Estimates, from a fitted model

For each compound: ML-estimated direct band-gap energy [electron volts]; ML-estimated formation enthalpy [eV/atom]; ML-estimated incompressibility [GPa]; ML-estimated Young's modulus [gigapascals]; ML-estimated thermal conductivity [W/(m K)]
CdS3: 2.66 -0.39 35.3 44.7 1.61
Al4SiTe4: 1.78 -0.47 33.0 47.6 1.93
Na3NbSe4: 2.15 -1.10 22.0 21.3 0.87
LiO16P3Se3 (P-1): 5.17 -1.61 41.4 66 2.36
K4NiO4: 1.75 -1.37 37.1 40.2 1.72
CoInO3: 2.19 -1.56 204 219 8.6
Cl6K3Lu: 7.27 -2.43 17.6 22.4 1.37
Ge0.2Sn0.8S: 1.37 -0.49 34.8 46.2 0.88
ordered TlBiSe0.5Te1.5: 0.16 -0.28 35.3 48.3 0.68
Ge0.04Mo0.96Se2: 1.41 -0.77 45.1 80 23.3
K2HfBr6: 4.02 -1.89 14.0 18.4 0.67
LiNbS3: 1.11 -1.17 51 59 1.71
Ca2H7N6NiTa: 3.34 -0.61 62 95 2.37
NiP3Si3: 1.30 -0.35 103 164 7.8
B10Co3K2O28Ta3: 3.42 -2.57 85 118 3.22
CsHgAsS4: 2.68 -0.56 18.2 23.5 0.64
Rb6Se25Ta4: 1.72 -0.78 16.7 23.9 0.63
N2O2.25Se0.75: 3.65 0.00 13.6 20.4 1.91
Br4PdTl2: 1.95 -0.76 13.5 16.3 0.66